Surrogate-model predictions

crystal; method; remark; work of separation (WoS) [J/m²]
cubic TaN(100) grown on Sr₂Ge(100); ML-r2SCAN+rVV10; this method failed a lab check: work of separation; 0.76
PtCoO₂(0001) grown on SiO₂(001) [P4₁2₁2]; ML-r2SCAN+rVV10; this method failed a lab check: work of separation; 2.92
P-3m1 BaMg2P2(10-11) on Pmc21 AlInN2(110) [wurtzite (10-10)]; ML-r2SCAN+rVV10; -; 1.36
TiC(100) grown on Ca₄P₂O(110); ML-r2SCAN+rVV10; this method failed a lab check: work of separation; 0.59